# Properties predicted by machine learning for possibly hypothetical materials

| Formula | Space group | System | Method | Remark | Result |
|---|---|---|---|---|---|
| Cs4AgFeZrF12 | Immm, no. 71 | - | ML-r2SCAN+U+rVV10 | - | estimated band gap 2.25 eV |
| orthorhombic GeSe(100)/tetragonal Ba2OTe(001) heterojunction | - | - | ML-r2SCAN+rVV10 with HSE06 band edges | - | valence offset (film less substrate) 0.29 eV |
| Mg5Te3SeS | P4/mmm | - | an ML model of a calculation of effective masses (r2SCAN on HSE06's structure, without spin-orbit coupling) | - | mean hole mass 0.56 mₑ |
| C10H6Br2O2 | P2_1/c, no. 14 | - | ML-HSE06 | - | estimated band gap 3.55 eV |
| LiLa2AgO2Se2 | P-4m2, no. 115 | - | ML-r2SCAN, averaged at 300 K, over all directions | - | mean hole mass 0.85 mₑ |
| Ba3YRuO6 (barium yttrium ruthenium oxide) | R-3c, no. 167 | - | ML-HSE06 | - | electronic permittivity 4.33 |
| La-Hf-Al-Rh compound La10Hf4Al5Rh6 | I-43m, no. 217 | neutral La vacancy (VLa), lanthanum-rich environment | ML-r2SCAN | - | defect formation energy 1.87 eV |
| silicon monoarsenide | C2/m, no. 12 | As vacancy (VAs) | ML-r2SCAN+rVV10 with HSE06 band edges | further charges may be stable | transition level above valence band (+1/0) 0.14 eV |
| PrCdPTe | P3m1, no. 156 | - | ML-r2SCAN | - | electronic permittivity by r2SCAN 9.9 |
| Zr7Zn6Ga4 | Pmmn | - | ML-r2SCAN | - | phonon-limited resistivity at 300 K 86 μΩ cm |
| In0.25Ga0.75As–In0.3125Al0.6875As0.5625Sb0.4375 heterointerface, strained to GaAs (001) | - | - | ML-HSE06 + spin-orbit coupling | this method failed a lab check | electron barrier from the first layer into the second 0.38 eV |
| YPd6Ge6 | Amm2 | neutral Y vacancy, Y-rich | ML-r2SCAN | - | defect formation energy 3.24 eV |
| Ir-Rh-Al compound IrRh6Al5 | Cmmm, no. 65 | (0 1 0) surface | ML-RPBE | - | adsorption energy of S by RPBE -1.22 eV |
| InAlP2(001) with a PdBi2 overlayer | - | - | ML-r2SCAN with HSE06 band edges | this method failed a lab check | electron barrier 1.27 eV |
| Ti-Mo-Li compound Ti4Mo3Li | Pmmm, no. 47 | - | ML-r2SCAN | - | shear modulus 35.0 GPa |
| Sc-Pt-Cu compound Sc5Pt4Cu6 | Immm, no. 71 | (0 1 2) surface | ML-r2SCAN+rVV10 | - | work function 3.83 eV |
| PbHgPaBr6 | P-3m1 | Zr on Pb's site | an ML model of the study of a defect (r2SCAN+rVV10, against HSE06's band edges) | further charges may be stable | defect's formation energy in mid-gap, under the growth that favours it 1.60 eV |
| CeGaScN3 (cerium gallium scandium nitride) | Imm2, no. 44 | (0 1 0) surface | ML-r2SCAN | - | surface energy 1.23 J/m2 |
| amorphous Sc17.5Hf13.4La6.3O62.7 | - | - | ML-r2SCAN+rVV10 | a learned potential made the glass | formation energy -3.77 eV/atom |
| Na14Mn2O9 (sodium manganese oxide) | P-3, no. 147 | - | ML-HSE06 | - | estimated band gap 1.96 eV |
| Al2GeSb2 | I41md | - | ML-r2SCAN+rVV10 | - | hole mass 0.322 m_e |
| (1 0 0)-oriented La8Ru2PtN8O6 surface | Pnma, no. 62 | - | ML-r2SCAN+rVV10 | - | surface energy 1.20 J/m2 |
| K2Na2GeO4 | Ima2, no. 46 | - | ML-r2SCAN | - | mean electron mass 0.45 m_e |
| Ge(001) with a PdSb overlayer | - | - | ML-r2SCAN | - | interface energy 0.64 J/m² |